| compound | space group | case | functional | remark | result |
|---|---|---|---|---|---|
| junction between In0.5Ga0.5As0.3125P0.6875 and In0.5Al0.375Ga0.125As grown on InAs0.0625P0.9375(001) | - | - | ML-HSE06 + SOC | this method failed a lab check | VBM of In0.5Ga0.5As0.3125P0.6875 relative to In0.5Al0.375Ga0.125As 0.04 eV |
| 1T-TaSe2 contact to molybdenum ditelluride monolayer | - | - | ML-r²SCAN+rVV10 | - | work of separation without relaxation 0.33 J m⁻² |
| tetragonal Al4GeSiTe2 | I-4, No. 82 | - | ML-r²SCAN+rVV10 | - | effective mass of electrons 0.38 m_0 |
| C18H10Cl2N2O2 | P-1 | - | ML-r²SCAN+rVV10 | - | predicted band gap 1.97 eV |
| Mn2GeSe4 olivine | - | (121) slab | ML-r²SCAN+rVV10 | - | ionization energy 5.48 eV |
| rhombohedral Cs4BeAs2 | R-3m, No. 166 | (01-15) slab, from the bulk band edges | ML-DFT-HSE06 | - | ionization energy 2.38 eV |
| orthorhombic PuTeBr | Cmcm, No. 63 | - | ML-r²SCAN+rVV10 | - | predicted band gap 0.30 eV |
| KPaO3 | I-42d | - | ML-DFT-r2SCAN | - | ε_∞ (r2SCAN) 3.98 |
| TbHf2Mn9Nb2Ga | P4/nmm | (101) surface | ML-DFT-r2SCAN | - | E_ads(S) from r2SCAN -3.46 eV |
| trigonal CrPtSbO6 | P312, No. 149 | - | ML-r²SCAN, quasi-harmonic to first order | - | mean linear thermal expansion coefficient at 300 K from r2SCAN 4.6 10⁻⁶/K |
| melt-quenched amorphous Ge–P–Te–Se (44 at.% Ge, 23 at.% P, 15 at.% Te and 18 at.% Se) | - | - | ML-r²SCAN+rVV10 | a learned potential made the glass | formation energy per atom 0.05 eV/atom |
| amorphous zirconia with an OsRe metal gate, interfacial oxygen 2 nm⁻² | - | - | ML-DFT-r2SCAN | a learned potential made the glass | ideal work of separation with unrelaxed surfaces 2.54 J m⁻² |